# Predictions of a model fitted to DFT for materials that may not exist (not simulated directly)

Calculations on BaGeAs2 (No. 122) with ML-HSEsol yield an estimated VBM–CBM gap of 0.61 eV.
With ML-G0W0 with spin-orbit coupling, we obtain for AgAlO2 (No. 33) an estimated VBM–CBM gap of 2.94 eV.
With ML-HSE06, we obtain for AlZr2O4(AsO4) (No. 82) an estimated VBM–CBM gap of 5.28 eV.
With ML-HSE06, we obtain for Mn5Pt6 (P1) an estimated VBM–CBM gap of 0.00 eV.
Calculations on CaCd(PO4)F (C2/c) with ML-HSE06 yield an estimated VBM–CBM gap of 5.40 eV.
With ML-HSE06, we obtain for Gd5Bi2O10Br (C2/m) an estimated VBM–CBM gap of 3.77 eV.
With ML-G0W0 with spin-orbit coupling, we obtain for InCoF5 (No. 15) an estimated VBM–CBM gap of 4.70 eV.
Calculations on Ca4TbSmNb2O12 (No. 14) with ML-HSE06 (remark: 4f levels left out) yield an estimated VBM–CBM gap of 4.90 eV.
Calculations on NaS (No. 216) with ML-HSE06+D3 yield an estimated VBM–CBM gap of 2.85 eV.
With ML-HSE06, we obtain for Sc3ReO (No. 221) an estimated VBM–CBM gap of 0.00 eV.
Calculations on Nd3RuO7 (No. 63) with ML-HSE06 (remark: 4f levels left out) yield an estimated VBM–CBM gap of 2.28 eV.
Calculations on Rb4TeBr2 (I-42d) with ML-HSE06 yield an estimated VBM–CBM gap of 2.90 eV.
Calculations on LiMn7Ca12 (No. 204) with ML-HSE06 yield an estimated VBM–CBM gap of 0.00 eV.
Calculations on AgZnPO4 (No. 63) with ML-HSE06 yield an estimated VBM–CBM gap of 3.23 eV.
With ML-HSE06+D3, we obtain for BaGa2Sb2 (No. 62) an estimated VBM–CBM gap of 0.26 eV.
With ML-HSE06, we obtain for BaV4O8 (No. 12) an estimated VBM–CBM gap of 1.66 eV.
With ML-GW (G0W0 from r²SCAN), we obtain for GeC (No. 186) an estimated VBM–CBM gap of 3.02 eV.
With ML-HSE06, we obtain for BiNaSnS4 (No. 74) an estimated VBM–CBM gap of 1.27 eV.
Calculations on MnGa6Sn8Se18 (Pna21) with ML-HSE06 yield an estimated VBM–CBM gap of 1.69 eV.
With ML-HSE06, we obtain for CsAsBrF3 (C2/m) an estimated VBM–CBM gap of 5.16 eV.
Calculations on SrTi3Pt4Rh4O13 (No. 204) with ML-HSE06 yield an estimated VBM–CBM gap of 0.12 eV.
Calculations on N4P2F12 (No. 4) with ML-DD-r²SCANH yield an estimated VBM–CBM gap of 9.17 eV.
Calculations on Ba3Al2O6 (No. 148) with ML-PBE0 yield an estimated VBM–CBM gap of 5.72 eV.
With ML-HSE06, we obtain for C12H24INaO6 (No. 148) an estimated VBM–CBM gap of 5.65 eV.